Values estimated by a neural network for materials that may not exist

Within ML-r²SCAN+rVV10 with HSE06 band edges, orthorhombic RuSb2 (010) with a cubic Ca3SnO (100) overlayer is found to have a valence offset (film less substrate) of 1.1 eV.
Within ML-r²SCAN+rVV10 with HSE06 band edges, orthorhombic Sb2S3 (101) with an orthorhombic Si2CN4 (100) overlayer is found to have a valence offset (film less substrate) of -1.2 eV.